compound & space group & case & method & remark & result \\
\hline
Al$_2$InSb$_3$ (102) & P2$_1$ & from the bulk band edges & ML-r²SCAN+rVV10 & - & ionization potential 4.90 eV \\
Mg solute in Ni at 900 K & - & - & ML-r2SCAN & - & free energy of segregation to grain boundaries -0.55 eV \\
amorphous Co67B23Si10 & - & - & ML-r2SCAN & a learned potential made the glass; the modulus is about 15% above a fully relaxed glass's & Young's modulus 196 GPa \\
Mg$_2$ZnBi$_2$O$_6$ & P$\bar{1}$ & T = 300 K & ML-r²SCAN+U & - & isotopically pure lattice thermal conductivity 2.96 W/(m K) \\
Na$_{0.5}$Ag$_{0.5}$Ta$_{0.5}$Nb$_{0.5}$O$_3$/PbSn$_{0.25}$Zr$_{0.75}$O$_3$ heterostructure, coherently strained to (001)-oriented Ba$_{0.5}$Sr$_{0.5}$TiO$_3$ & - & - & an ML model of a dielectric-dependent hybrid + SOC & this method failed a lab check & hole barrier from the first layer into the second -0.25 eV \\
PdBi$_2$/ML MoSe$_2$ junction & - & - & ML-r²SCAN+rVV10 & - & unrelaxed work of separation 0.36 J/m² \\
amorphous Si86Mg14 oxide & - & - & ML-r²SCAN+rVV10 & a learned potential made the glass & density 2.33 g/cm³ \\
Ti$_3$V$_2$Ni$_6$Pt (010) & Pmmn & - & ML-r2SCAN & - & work function 4.41 eV \\
Ba$_2$ZrF$_8$ & P$\bar{6}$2m & - & ML-r2SCAN & - & mean electron effective mass 16.0 electron masses \\
crystalline Mg3Al on amorphous HfSiO4 & - & - & ML-r2SCAN & a learned potential made the glass & unrelaxed work of separation 1.52 J/m² \\
ErH2 on AlN(000-1) & - & - & ML-r2SCAN & - & interface energy 1.75 J/m² \\
amorphous Mg84Nb16 oxynitride with 27% N & - & - & ML-r²SCAN+rVV10 & a learned potential made the glass & formation energy -2.34 eV/atom \\